These calculated values have been blurred a little, so none is exact.

Based on approximate r²SCAN+rVV10, the work of separation for TaN(11-20) (P-6m2) grown on SrZnO2(001) (remark: this method failed a lab check: work of separation) is estimated at 2.2 J/m².
Q: What is the approximate HSE06 partition energy (inside Si less inside Si0.75Ge0.25) for Cl as an interstitial at the interface of Si on Si0.75Ge0.25(001) (1.66×10¹⁴ per cm²) (remark: the alloy is an ordered stand-in)? A: about 0.02 eV.
The approximate HSE06 prediction for the segregation energy (from the interior of GaN) of Sb substituting for N at the Al0.25Ga0.75N/GaN(0001) heterointerface (areal density 2.85 × 10¹⁴ cm⁻²) is about -0.1 eV.
Within the approximate r2SCAN approximation, the segregation energy (from the interior of GaN) for Se substituting for N at the In0.25Ga0.75N/GaN(0001) heterointerface (areal density 0.95 × 10¹⁴ cm⁻²) takes the value -0.86 eV.
In this work, the transition level below conduction band (+6/+4) for a substitutional nitrogen impurity at the oxygen site complexed with a fluorine interstitial (N(O)–F(i)) in monoclinic zirconia (remark: N_O–F_i(+6) can rearrange into a lower defect; the host may rearrange around N_O–F_i(+6); N_O–F_i(+6) may not be converged; N_O–F_i(+4) can rearrange into a lower defect; the host may rearrange around N_O–F_i(+4); N_O–F_i can rearrange into a lower defect) at the approximate HSE06 level is about 4.6 eV.
For reference, the approximate r2SCAN segregation energy (from the interior of Si0.5Ge0.5) for an interfacial C_Ge or C_Si defect in the Si0.5Ge0.5/Si(110) heterostructure (areal density 0.6 × 10¹⁴ cm⁻²) (remark: the alloy is an ordered stand-in) is -0.11 eV.
Question: For the 1T-TaSe2/single-layer ZrS2 junction, what is the unrelaxed work of separation in approximate r²SCAN+rVV10? Answer: about 0.15 J/m².
